Approximate values from a learned model for possibly hypothetical materials

an ML model of a learned potential predicts that amorphous Si49Al29Ta22 oxide has a dens. of 3.45 g/cc. an ML model of a learned potential gives amorphous Si58Ta42 oxynitride with 35% N a dens. of 4.90 g/cc. an ML model of a learned potential predicts that amorphous 49.5Al2O3-24.8La2O3-9.2Ta2O5-16.5SiO2 (mol%) has a dens. of 4.61 g/cc. an ML model of a learned potential predicts that amorphous Si69Sc22La9 oxynitride with 27% N has a dens. of 3.23 g/cc. an ML model of a learned potential predicts that a-GeO2 has a dens. of 3.11 g/cc. an ML model of a learned potential predicts that amorphous Ge15Si6Te55Se24 has a dens. of 4.81 g/cc. an ML model of a learned potential gives amorphous 68.4SiO2-23Sc2O3-6.6Al2O3-2Y2O3 (mol%) a dens. of 2.86 g/cc. an ML model of a learned potential predicts that amorphous Sb84Al16 oxide has a dens. of 4.25 g/cc. an ML model of a learned potential gives a-Si0.95La0.05O1.071N0.603 a dens. of 2.83 g/cc. an ML model of a learned potential gives a-As51Ge17Se24Te8 a dens. of 4.60 g/cc. an ML model of a learned potential gives amorphous 74Al2O3-15Sc2O3-11Ta2O5 (mol%) a dens. of 3.90 g/cc. an ML model of a learned potential predicts that a-Si0.71Al0.22Ti0.07O1.62N0.18 has a dens. of 2.43 g/cc. an ML model of a learned potential gives a-Si41As14Te45 a dens. of 4.19 g/cc. an ML model of a learned potential predicts that amorphous 98SiO2-2La2O3 (mol%) has a dens. of 2.33 g/cc. an ML model of a learned potential gives amorphous Al66Ti19S15 oxide a dens. of 3.10 g/cc. an ML model of a learned potential gives amorphous Mg83Al17 oxide a dens. of 2.92 g/cc. an ML model of a learned potential predicts that amorphous As29Sb16Se55 has a dens. of 4.61 g/cc. an ML model of a learned potential predicts that amorphous 25Al2O3-45SiO2-30SrO (mol%) has a dens. of 3.06 g/cc. an ML model of a learned potential predicts that a-Si0.75Mg0.14La0.11O1.313N0.328 has a dens. of 3.06 g/cc. an ML model of a learned potential predicts that a-Si0.53Al0.3Y0.17O1.284N0.321 has a dens. of 3.14 g/cc. an ML model of a learned potential gives a-Si0.67Mg0.27Ti0.06O1.034N0.464 a dens. of 2.72 g/cc. an ML model of a learned potential predicts that amorphous 31.5Al2O3-46.2SiO2-11.5Y2O3-10.8La2O3 (mol%) has a dens. of 3.65 g/cc. an ML model of a learned potential gives amorphous Ge15Se7S68Te10 a dens. of 2.84 g/cc. an ML model of a learned potential gives a-Ge20Si21As18Te41 a dens. of 4.67 g/cc. an ML model of a learned potential predicts that amorphous Si53Sr41Al6 oxynitride with 37% N has a dens. of 3.57 g/cc. an ML model of a learned potential gives a-Sb30Si6S64 a dens. of 3.51 g/cc. an ML model of a learned potential gives a-As12Ge26O39Se23 a dens. of 3.76 g/cc. an ML model of a learned potential gives amorphous Mg49Sc33Si18 oxide a dens. of 3.23 g/cc. an ML model of a learned potential predicts that a-Si18Ga6Te56Se20 has a dens. of 4.53 g/cc. an ML model of a learned potential gives amorphous As49La42Sc9 oxide a dens. of 4.95 g/cc. an ML model of a learned potential gives amorphous 60.1MgO-30.6SiO2-4.9Ta2O5-4.4Al2O3 (mol%) a dens. of 3.48 g/cc. an ML model of a learned potential gives amorphous Si40Al31Y29 oxide a dens. of 3.35 g/cc.